Surrogate-model predictions

Crystal & Functional & Interface separation energy [J m-2] \\
\hline
B1 HoN (100)/monoclinic BiO$_{2}$ (11$\bar{1}$) interface & ML-predicted r2SCAN+rVV10 & 1.7 \\
hexagonal Zn (10$\bar{1}$0)/D0a Cu$_{3}$Al (021) interface & ML-predicted r2SCAN+rVV10 & 2.3 \\
CdI2-type PdTe$_{2}$ (0001)/body-centered cubic Na (100) interface & ML-predicted r2SCAN+rVV10 & 1.2 \\
tetragonal Pd$_{4}$S (001)/trigonal Sb$_{2}$Te (0001) interface & ML-predicted r2SCAN+rVV10 & 2.2 \\